| Crystal | Symmetry | System | Functional | Remark | Transition level above valence band (0/-1) [eV] |
|---|---|---|---|---|---|
| tetragonal InGaAs₂ | P4̄m2, No. 115 | point defect Ca_Ga | ML-DFT-HSE06 | further charges may be stable | 0.01 |
| monoclinic Tl₂Ag₂NpSe₄ | C2/m, No. 12 | point defect N_Se | ML-r2SCAN+rVV10 with HSE06 band edges | further charges may be stable | 0.09 |
| RbAlTe2 | C2/c | N on Te's site | ML-r2SCAN with HSE06 band edges | further charges may be stable | 0.73 |
| monoclinic SrP₃ | C2/m, No. 12 | point defect Ge_P | ML-DFT-HSE06 | further charges may be stable | 0.06 |
| triclinic RuMo₂Se₄ | P1̄, No. 2 | point defect As_Se | ML-r2SCAN with HSE06 band edges | further charges may be stable | 0.13 |
| monoclinic BaMgSnS₃ | C2, No. 5 | point defect Li_Mg | ML-r2SCAN with HSE06 band edges | further charges may be stable | 0.49 |
| orthorhombic CaLuCuSeS₂ | Cmcm, No. 63 | point defect Cr_Lu | ML-DFT-HSE06 | further charges may be stable | 0.90 |
| AgCd2AlTe4 | P-1 | Cd on Al's site | ML-r2SCAN+rVV10 with HSE06 band edges | further charges may be stable | 0.10 |